Estimated by a model fitted to DFT

BaNb4O6(001) [P4/mmm] covered by SrNb4O6(001) [P4/mmm]; surrogate r²SCAN+rVV10; ideal work of separation (W_sep): 2.66 J/m²
LaSb5O12(10-14) [R-3m] covered by LiAlGe(110) [F-43m]; surrogate r²SCAN+rVV10; ideal work of separation (W_sep): 1.7 J/m²
LiBr(110) [Fm-3m] covered by Si3Ge(112) [P-4m2] [diamond structure (110)]; surrogate r²SCAN+rVV10; ideal work of separation (W_sep): 0.66 J/m²
CaMg2As2(0001) [P-3m1] covered by Ba5Ta4O15(0001) [P-3m1]; surrogate r²SCAN+rVV10; ideal work of separation (W_sep): 0.75 J/m²
La2O2S(0001) [P-3m1] covered by Bi4O7(010) [P-1]; surrogate r²SCAN+rVV10; ideal work of separation (W_sep): 0.63 J/m²
P63/mmc Mg(10-11) on Pnma TiB(001); surrogate r²SCAN+rVV10; ideal work of separation (W_sep): 2.96 J/m²
CdP2(110) [Pna21] covered by Cu2ZnSnS4(100) [I-4]; surrogate r²SCAN+rVV10; ideal work of separation (W_sep): 0.75 J/m²
P63/mmc Er(10-10) on Fm-3m KCl(100); surrogate r²SCAN+rVV10 (remark: this method failed a lab check: work of separation); ideal work of separation (W_sep): 0.35 J/m²